To the reader: each result here is what a machine-learned model estimates the named functional would give, not a calculation or measurement. Some random noise has been added.

If estimated r2SCAN is used for Nb3Ge on Si(001) with an extra Zr atom between lattice sites at the interface (remark: an idealized interface), the resulting segregation energy per dopant atom is -2.9 eV.
The estimated r2SCAN segregation energy for NbGe2 on Si(110) with Ga substituting for Si at the interface (remark: an idealized interface) is -0.7 eV.
Entry for the Au/Ge(111) interface with the Fe interstitial (remark: an idealized interface): estimated r2SCAN minimum segregation energy (interface minus semiconductor interior, at the most favourable site) = about -1.4 eV.
Q: What is the estimated r2SCAN energy of segregation (dopant at the optimal interface site minus dopant in the semiconductor) for the YPb2/Si(001) heterointerface hosting Mg occupying one Si site (remark: an idealized interface)? A: -2.06 eV.
With the estimated r2SCAN functional, the bulk-to-interface segregation energy for C at an interstitial site at the plane of contact between La2Ni3 and Si(110) (remark: an idealized interface) works out to -3.1 eV.
